Output of a DFT surrogate (not simulated directly):

We ran ML-r²SCAN on In₃Co₂Y₃ [#139] and found that its intraband plasma frequency is 2.79 eV.

We ran ML-r²SCAN+rVV10 on the (001) facet of Al₃CsAs₂S₂ [#119] and found that its IP is 1.65 eV.

When a substitutional fluorine impurity at the oxygen site in Np₂O₂Se [#164] (at the defect's most favorable μ limit) is calculated with ML-r²SCAN with HSE06 band edges (remark: further charges may be stable), the midgap formation energy is 0.07 eV.

We ran ML-HSE on RhSrKCl₆ [#163] and found that its predicted band gap Eg is 3.65 eV.

When crystalline Zr₃WC₄ on a-HfO₂ is calculated with ML-r²SCAN (remark: a learned potential made the glass), the unrelaxed Wad is 1.79 J/m^2.

We ran ML-r²SCAN and r²SCAN+rVV10 on Sc₃BiO₆ [#13] and found that its electronic dielectric constant is 5.08.

We ran ML-HSE on N on O's site in K4GeO4 [P-1] (remark: further charges may be stable) and found that its E(0/−) - E_VBM is 3.14 eV.

We ran ML-r²SCAN+rVV10 with HSE06 band edges on cubic BaZrO₃(100) covered by cubic TiW(100) [bcc (100)] (remark: this method failed a lab check) and found that its electron injection barrier is 0.81 eV.

We ran ML-r²SCAN+rVV10 on non-crystalline In₂O₃–Ga₂O₃–HfO₂ (54.3 mol% In₂O₃, 18.1 mol% Ga₂O₃, 27.6 mol% HfO₂) (remark: a learned potential made the glass) and found that its Young's modulus (Y) is 114 GPa.

We ran ML-r²SCAN+rVV10 on amorphous Zn56As33W11 oxide (remark: a learned potential made the glass) and found that its ρ is 5.35 g/cm³.

We ran ML-r²SCAN on a neutral nitrogen vacancy in WNa₆N₄ [#137] (N-rich growth conditions) and found that its formation enthalpy is 2.77 eV.

When LuSrF5 [C2/c] is calculated with ML-PBE0, the electronic dielectric constant is 2.21.